Surrogate-model predictions for real and hypothetical materials (not simulated directly):

Calculations on Pt3Al11Mg2Ca6Sr2 (No. 166) with ML-r²SCAN yield a Debye temperature θD of 360 K.
With ML-r²SCAN, we obtain for GaVO4 (No. 152) an estimated minimum vertical gap between the valence and conduction bands of 4.0 eV.
Calculations on a Fe atom occupying a C lattice site (Fe_C) in carbon dioxide (No. 29) (in the growth limit that most favours this defect) with ML-r²SCAN with HSE06 band edges (remark: further charges may be stable) yield a defect formation energy ΔHD,q (q = +1, EF = EV) of 0.8 eV.
With ML-r²SCAN, we obtain for PtIr2Cu4Cr2V3 (No. 123) a spin-orbit-corrected cohesive energy E_coh of 4.8 eV per atom.
Calculations on KGaH3 (P63/mmc) with ML-r²SCAN yield an estimated minimum vertical gap between the valence and conduction bands of 2.8 eV.
With ML-r²SCAN, we obtain for Mo4W5V4 (No. 12) a spin-orbit-corrected cohesive energy E_coh of 6.2 eV per atom.
With ML-r²SCAN, we obtain for RuLa2Ba4SbO12 (No. 12) (calculated at 300 K) a mode-heat-capacity-weighted average anharmonic linewidth as a percentage of frequency of 4.5.
Calculations on ZnPdRu5Au3 (Cmm2) with ML-r²SCAN yield a solar absorptivity of the opaque material of 27 %.
Calculations on Ni4Ta2Ca (No. 123) with ML-r²SCAN yield an interband contribution to ε2 at 1 eV of 32.
With ML-r²SCAN, we obtain for Rh5Al7Mg22Ca7 (No. 107) a hyperbolic spectral bandwidth Δ(ħω) of 0.00 eV.
Calculations on FeLi2I4 (No. 121) with ML-r²SCAN+rVV10 shifted to the HSE06 gap yield a direct absorption coefficient at 589 nm of 0 per μm.
Calculations on Pt3Ag3Ga15LaSr2 (No. 6) with ML-r²SCAN yield an interband contribution to ε2 at 1.5 eV of 35.
Calculations on MgY2BaO5 (No. 71) with ML-r²SCAN yield a F_vib including zero-point energy at 100 K of 54 meV/atom.
With ML-r²SCAN, we obtain for Ru2Ca2O7 (No. 46) a ρ of 4.9 g cm⁻³.
With ML-r²SCAN, we obtain for Sr8La7Zn8Ga2Ge8 (P23) an interband contribution to ε2 at 1.5 eV of 22.
Calculations on CdGa2S4 (I-4) (at 300 K) with ML-r²SCAN+rVV10 yield a cutoff frequency for 90% of the phonon heat transport of 75 cm^-1.